Learned estimates of DFT results.

## melt-quenched amorphous Zr₂₃.₆La₁₁.₆O₆₄.₇
ML-r²SCAN results
remark: a learned potential made the glass
static dielectric constant: 24

## amorphous Co52Al40Si8 oxide
ML-r²SCAN results
remark: a learned potential made the glass
static dielectric constant: 10

## melt-quenched amorphous Y₂₁.₁Ta₁₃.₅O₆₅.₄
ML-r²SCAN results
remark: a learned potential made the glass
static dielectric constant: 20

## melt-quenched amorphous Si₂₇Ge₆.₃O₆₆.₇
ML-r²SCAN results
remark: a learned potential made the glass
static dielectric constant: 4.1

## amorphous Bi64Ir36 oxynitride with 64% N
ML-r²SCAN results
remark: a learned potential made the glass
static dielectric constant: 26

## melt-quenched amorphous Si₃₄.₄Ca₁.₄O₅₂N₁₂.₂
ML-r²SCAN results
remark: a learned potential made the glass
static dielectric constant: 5.0

## melt-quenched amorphous B₁₈.₆Si₁₃.₈Na₈.₁O₅₉.₅
ML-r²SCAN results
remark: a learned potential made the glass
static dielectric constant: 4.7

## melt-quenched amorphous Al₂₄.₆Si₁₀.₇Na₄.₄O₆₀.₄
ML-r²SCAN results
remark: a learned potential made the glass
static dielectric constant: 6.8

## amorphous B59Si30Ti11 oxide
ML-r²SCAN results
remark: a learned potential made the glass
static dielectric constant: 4.3

## melt-quenched amorphous Ta₁₇.₄Nb₉Hf₂.₆O₇₁.₁
ML-r²SCAN results
remark: a learned potential made the glass
static dielectric constant: 20

## melt-quenched amorphous GaGeSe (atomic ratio Ga:Ge:Se = 19:18:63)
ML-r²SCAN results
remark: a learned potential made the glass
static dielectric constant: 11

## amorphous Hf50Si41Nb9 oxide
ML-r²SCAN results
remark: a learned potential made the glass
static dielectric constant: 11